| Formula | Method | Remark | Result |
|---|---|---|---|
| amorphous La0.7Ta0.3O1.8 on monolayer WS2 | ML-r2SCAN with hybrid band edges | a learned potential made the glass; this method failed a lab check | conduction band step from WS2 to La0.7Ta0.3O1.8 3.1 eV |
| TiGa3 on silicon(111) | ML-r2SCAN with HSE06 band edges | this method failed a lab check | electron Schottky barrier 0.4 eV |